* In0.6875Al0.25Ga0.0625P/In0.625Ga0.375As0.5625P0.4375, coherently strained to (001)-oriented InP: ML-HSE06 with spin–orbit coupling (remark: this method failed a lab check) electron barrier from the first layer into the second -0.50 eV
* Nb3Si2 (100)/Bi2Te3 (0001), coincidence cell 2: ML-r2SCAN+rVV10 with HSE06 band edges (remark: this method failed a lab check) electron barrier -0.52 eV